Neural-network predictions (not calculations):

ML-r2SCAN+rVV10 with HSE06 band edges predicts that the tetragonal HfO2 (100)/Zn2SnO4 (001) [spinel (100)] heterojunction has a VBM of HfO2 relative to Zn2SnO4 of -0.86 eV. ML-r2SCAN+rVV10 gives the (11-1) surface plane of monoclinic Pu3Cs2Se6 (C2/m, no. 12) a surface energy γ of 0.44 J m⁻². ML-r2SCAN with HSE06 band edges gives Ni3Si/AlGaAs2 (001) (remark: this method failed a lab check) a Schottky barrier to the conduction band of 0.94 eV. ML-r2SCAN+rVV10 with HSE06 band edges gives P21/m ZrS3(001) on Pmn21 Cu2ZnSiS4(010) a VBM of ZrS3 relative to Cu2ZnSiS4 of -0.94 eV.